# Properties predicted by machine learning for materials that may not exist (not calculations)

orthorhombic NaRh3O6 [Cmcm, no. 63] was studied in ML-r2SCAN, where its interband ε2 (0.5 eV) equals 19.1.
Within ML-r2SCAN, tetragonal LiYCuSbS4 [I-4, no. 82] is found to have a mean phonon frequency of 190 cm-1.
cubic CaSiF6 [Fm-3m, no. 225] was studied in ML-SCAN, where its magnetic moment equals 0.000 μB per atom.
orthorhombic Zn2AsN3 [Cmc2_1, no. 36] (300 K) was studied in ML-r2SCAN, where its tunnelling percent of conductivity equals 0.5.
Within ML-r²SCAN with HSE06 band edges, a Si atom occupying an Al lattice site in cubic AlAs [F-43m, no. 216] (remark: further charges may be stable) is found to have a transition level below conduction band (+1/0) of 0.05 eV.
trigonal Ti6Cr6Ge3BiSb2 [P31m, no. 157] was studied in ML-r2SCAN, where its magnetisation equals 0.265 T.
tetragonal NdZrAsO [P4/nmm, no. 129] was studied in ML-r2SCAN, where its elastic constant (C11) equals 166 GPa.
orthorhombic Sn3Al5 [Fmmm, no. 69] was studied in ML-r2SCAN, where its width of hyperbolic range equals 0.000 eV.